Estimates from a network trained on simulations for materials that may not exist (not simulated directly).

According to ML-r2SCAN, orthorhombic TiNb$_{13}$Fe$_2$Si$_2$Pd$_3$ (Pmn2$_1$, No. 31) has a reflectance at a wavelength of 650 nm of 63.7 %.
At the ML-r2SCAN level, Ti2CrGa6 (C222) shows a reflectance at a wavelength of 650 nm of 54.5 %.
At the ML-r2SCAN level, SrRhPtSn2 (P4/nmm) shows a reflectance at a wavelength of 650 nm of 62.9 %.
At the ML-r2SCAN level, cubic Sc$_6$ReN$_8$ (Fm-3m, No. 225) shows a reflectance at a wavelength of 650 nm of 27.1 %.
At the ML-r2SCAN level, orthorhombic TiNi$_4$Sc$_3$ (Fmmm, No. 69) shows a reflectance at a wavelength of 650 nm of 42.3 %.
At the ML-r2SCAN level, rhombohedral BaCaSn$_2$ (R-3m, No. 166) shows a reflectance at a wavelength of 650 nm of 43.7 %.
According to ML-r2SCAN, triclinic Sc$_7$Zn$_9$Co$_5$Ni$_6$ (P-1, No. 2) has a reflectance at a wavelength of 650 nm of 59.9 %.
At the ML-r2SCAN level, orthorhombic Mg$_9$Ga$_5$PPt$_2$Au$_2$ (Immm, No. 71) shows a reflectance at a wavelength of 650 nm of 63.2 %.
At the ML-r2SCAN level, tetragonal YRuPtSi$_2$ (I-4m2, No. 119) shows a reflectance at a wavelength of 650 nm of 54.5 %.
At the ML-r2SCAN level, tetragonal Al$_6$Ga$_5$Co$_3$Rh (P-4m2, No. 115) shows a reflectance at a wavelength of 650 nm of 49.7 %.
At the ML-r2SCAN level, orthorhombic Ir$_2$GeSb (Pmc2$_1$, No. 26) shows a reflectance at a wavelength of 650 nm of 48.7 %.
According to ML-r2SCAN, cubic CaPd (Pm-3m, No. 221) has a reflectance at a wavelength of 650 nm of 75.3 %.